Within ML-r2SCAN with HSE06 band edges, ZrIr2 on SiGe(001) (remark: this method failed a lab check) is found to have an electron barrier height of 0.57 eV.
Within ML-r2SCAN, a dilute Th impurity in Ti (space group Fm-3m) is found to have an impurity solution energy relative to its pure element of 1.04 eV.
Within ML-HSE06, amorphous Si74Y26 oxynitride with 34% N (remark: a learned potential made the glass) is found to have an estimated E_g including tail states of 4.55 eV.
Within ML-r2SCAN+rVV10 with HSE06 band edges, body-centered cubic Mo(110)/stannite-type Cu2CdGeTe4(001) (remark: this method failed a lab check) is found to have an electron barrier height of 0.41 eV.
hydrogen in palladium at 600 K was studied in ML-r2SCAN, where its Gibbs free energy of grain boundary segregation equals -0.12 eV.
Within ML-r2SCAN+rVV10 with HSE06 band edges, the cubic SrTiO3(100)/cubic GaP(110) heterojunction is found to have a valence band offset E_v(SrTiO3) − E_v(GaP) of -2.09 eV.
Within ML-r2SCAN, Ca6InGa2Tc2Pd4 (space group C2/c) is found to have a bulk modulus B_0 of 65 GPa.
Within ML-r2SCAN, Fe3RuOs4 (space group P-6m2) is found to have a bulk modulus B_0 of 285 GPa.
Within ML-HSE06, Rb5Na6B11S22 (space group C2) is found to have an ε_inf of 3.33.
La4AlSi3 (space group Pmm2) was studied in ML-r2SCAN, where its estimated VBM–CBM gap equals 0.00 eV.
Within ML-r2SCAN, the (10-12) surface of Hf3TiN2 (space group P63/mmc) is found to have a work function φ of 3.62 eV.
melt-quenched amorphous yttrium aluminum scandium silicon oxide (Al/(Y+Al+Sc+Si) = 0.4, Sc/(Y+Al+Sc+Si) = 0.08, Si/(Y+Al+Sc+Si) = 0.07) was studied in ML-r2SCAN (remark: a learned potential made the glass), where its estimated E_g including tail states equals 4.28 eV.
Within ML-r2SCAN with HSE06 band edges, a Si-for-B substitution (Si_{B}) in Ga7BN8 (space group Cm) (remark: further charges may be stable) is found to have an acceptor ionization energy (0/-) of 3.46 eV.
A neutral O-site vacancy (V_{O}) in Sr2ZnMoO6 (space group P2_1/c) (O-rich conditions) was studied in ML-r2SCAN, where its defect formation enthalpy ΔH_f equals 4.60 eV.
a PtGa2/InP(100) stack was studied in ML-r2SCAN with HSE06 band edges (remark: this method failed a lab check), where its electron barrier height equals 0.46 eV.
Within ML-r2SCAN+rVV10, melt-quenched amorphous titanium aluminum strontium oxide (Al/(Ti+Al+Sr) = 0.28, Sr/(Ti+Al+Sr) = 0.07) (remark: a learned potential made the glass) is found to have a volumetric mass density of 3.80 g/cm³.
Within ML-r2SCAN, SrMg5In6 (space group Cmmm) is found to have an unscreened plasma frequency of 6.42 eV.
Within ML-r2SCAN, InSiO3 (space group C2/c) is found to have an estimated VBM–CBM gap of 2.84 eV.
ZnSnSi4O10 (space group P4/ncc) was studied in ML-r2SCANh, where its E_f equals -2.61 eV atom⁻¹.
A Se-for-Ge substitution (Se_{Ge}) in MgGe2 (space group P4_32_12) was studied in ML-HSE06 (remark: further charges may be stable), where its (+/0) thermodynamic transition level above the valence band edge equals 0.62 eV.
Within ML-r2SCAN, K3NaLi2Ru6O24 (space group P-3) is found to have an E_f of -1.17 eV atom⁻¹.
Y3Pd7Ga4 (space group C2/m) was studied in ML-r2SCAN, where its unscreened plasma frequency equals 3.27 eV.
SiO2(001) (P4_12_12) with a cubic TiC(100) overlayer was studied in ML-r2SCAN+rVV10 (remark: this method failed a lab check), where its ideal work of separation (W_sep) equals 1.60 J/m^2.
Within ML-r2SCAN+rVV10 with HSE06 band edges, P-6m2 GaSe(0001) on I-42d AgAlTe2(110) is found to have a valence band offset E_v(GaSe) − E_v(AgAlTe2) of 0.06 eV.